Learned estimates of DFT results for real and hypothetical materials (not calculations).

| Formula | Space group | Theory | Result |
|---|---|---|---|
| Ti$_3$RhIn$_3$Sn$_2$ | P$\bar{6}$2m | ML-r2SCAN meta-GGA | plasma frequency ω$_p$ 1.71 eV |
| Sr20GePt3Au16 | R-3m | ML-r2SCAN meta-GGA | plasma frequency ω$_p$ 2.79 eV |
| TiNbAlSe | P$\bar{6}$m2 | ML-r2SCAN meta-GGA | plasma frequency ω$_p$ 2.47 eV |
| Ni$_6$Sb$_2$P | P$\bar{6}$2m | ML-r2SCAN meta-GGA | plasma frequency ω$_p$ 3.99 eV |
| Mg5Ga5As6Pd7Rh | P-3m1 | ML-r2SCAN meta-GGA | plasma frequency ω$_p$ 4.03 eV |
| KSb$_2$O$_4$ | Fd$\bar{3}$m | ML-r2SCAN, from the Fermi surface | average plasma frequency ω$_p$ 1.14 eV |
| Ni$_2$ZrSb | P6$_3$/mmc | ML-r2SCAN+rVV10 | plasma frequency ω$_p$ 3.31 eV |
| ScLa$_2$Al | Cmcm | ML-r2SCAN meta-GGA | plasma frequency ω$_p$ 2.36 eV |
| Mg8Zn3Pd3Au8 | P4/mmm | ML-r2SCAN meta-GGA | plasma frequency ω$_p$ 6.85 eV |
| SrRhIr$_2$Ga$_4$ | R$\bar{3}$m | ML-r2SCAN meta-GGA | plasma frequency ω$_p$ 4.02 eV |
| Mg$_3$Rh$_2$Sc | Cmmm | ML-r2SCAN meta-GGA | plasma frequency ω$_p$ 4.17 eV |
| YZrInRu | P4mm | ML-r2SCAN meta-GGA | plasma frequency ω$_p$ 2.92 eV |
| Mg$_4$Zn$_3$Ga$_4$ | P2/m | ML-r2SCAN meta-GGA | plasma frequency ω$_p$ 7.06 eV |
| Zr$_2$FeCoSi$_2$ | P$\bar{4}$m2 | ML-r2SCAN meta-GGA | plasma frequency ω$_p$ 2.46 eV |
| NbS | Pm-3m | ML-r2SCAN meta-GGA | plasma frequency ω$_p$ 5.56 eV |
| ZrPt9In2 | R-3 | ML-r2SCAN meta-GGA | plasma frequency ω$_p$ 3.07 eV |
| Y$_2$Co$_4$Ge$_3$P | P4mm | ML-r2SCAN meta-GGA | plasma frequency ω$_p$ 3.77 eV |
| Zr$_3$Nb$_{24}$In$_2$Ga$_3$ | P$\bar{1}$ | ML-r2SCAN meta-GGA | plasma frequency ω$_p$ 2.82 eV |
| Zr$_2$Pd$_3$Cu | P4mm | ML-r2SCAN meta-GGA | plasma frequency ω$_p$ 4.06 eV |
| La8In16Ni3Ir4Rh | R3m | ML-r2SCAN meta-GGA | plasma frequency ω$_p$ 2.17 eV |
| Ho$_5$Rh$_3$ | P6$_3$/mcm | ML-r2SCAN meta-GGA | plasma frequency ω$_p$ 2.38 eV |
| SrZn2As2 | I4/mmm | ML-r2SCAN meta-GGA | plasma frequency ω$_p$ 1.77 eV |
| La$_4$TaN$_5$ | I4 | ML-r2SCAN, from the Fermi surface | average plasma frequency ω$_p$ 3.50 eV |
| Y$_2$Pd$_2$Al$_3$ | C2/m | ML-r2SCAN meta-GGA | plasma frequency ω$_p$ 3.93 eV |
| Ba$_2$Sc$_{17}$ | R$\bar{3}$m | ML-r2SCAN meta-GGA | plasma frequency ω$_p$ 1.41 eV |
| Ti$_2$Co$_2$Sn | R$\bar{3}$m | ML-r2SCAN meta-GGA | plasma frequency ω$_p$ 2.67 eV |
| HfTa8Cr4Si9W2 | P-3m1 | ML-r2SCAN meta-GGA | plasma frequency ω$_p$ 2.17 eV |
| BaLaAgSi$_3$ | Fmmm | ML-r2SCAN meta-GGA | plasma frequency ω$_p$ 2.49 eV |
| Y$_3$S$_2$ | R$\bar{3}$m | ML-r2SCAN, from the Fermi surface | average plasma frequency ω$_p$ 2.52 eV |
| SrCuZn2 | Cmcm | ML-r2SCAN meta-GGA | plasma frequency ω$_p$ 5.07 eV |
| Zr$_2$CoCu | Fm$\bar{3}$m | ML-r2SCAN meta-GGA | plasma frequency ω$_p$ 3.70 eV |
| RuNi$_6$Zn | P4/mmm | ML-r2SCAN meta-GGA | plasma frequency ω$_p$ 4.37 eV |